The following values are all machine-learning estimates of the named functional's results, rather than calculations or measurements. Some random noise has been added.

Turning to Be(0001) bonded to NiSi₂(110) with F at a coverage of 0.44 ML in between (remark: this method has passed no lab check, and failed one on pairs that react), the ML-predicted r²SCAN+rVV10 separation energy per unit area (after relaxation, impurity kept on the side that minimizes the energy) amounts to 1.3 J/m².
According to ML-predicted r2SCAN, the work of separation (relaxed separated slabs minus the joined interface, per unit area, with the impurity on its preferred side) for the Ta(110)-on-HfC(001) interface carrying 1.3e15 atoms/cm² of Mg (remark: not checked against measurements) equals about 1.61 J/m².
ML-predicted r2SCAN relaxed separation work for La(111) on B-terminated ZrB₂(0001) with 1.0e15 Zr atoms per square centimetre where the two meet (remark: not checked against measurements): 2.40 J/m².
Turning to Ag(111)/WSi₂(001) with S impurities at 2.4e14 cm⁻² between film and substrate (remark: not checked against measurements), the ML-predicted r2SCAN work of separation (relaxed separated slabs minus the joined interface, per unit area, with the impurity on its preferred side) amounts to 1.2 J/m².
This section concerns CuAu(101) on Zr-terminated ZrB₂(0001) with an amount of N equivalent to 0.58 ML where the two meet (remark: this method has passed no lab check, and failed one on pairs that react), whose relaxed work of separation (impurity left on the energetically preferred surface) in ML-predicted r²SCAN+rVV10 is about 1.96 J/m².
In the ML-predicted r2SCAN description of the Ir(111)-on-YF₃(111) interface carrying 5.0e14 Zr atoms per square centimetre (remark: not checked against measurements), the impurity-modified work of separation is 0.9 J/m².
Next is the Sr(001)-on-SnO(001) interface carrying 3.5e14 Si atoms per square centimetre (remark: this method failed a lab check: a work of adhesion's change between two substrates), where ML-predicted r²SCAN+rVV10 puts the relaxed work of separation (impurity left on the energetically preferred surface) at about 0.3 J/m².
Method: ML-predicted r2SCAN; property: interfacial work of separation (both surfaces relaxed, impurity retained by the one that binds it more strongly); structure: the Sb(0001)/LaOBr(001) junction incorporating 0.89 ML of Mn (remark: not checked against measurements); value: 0.1 J/m².
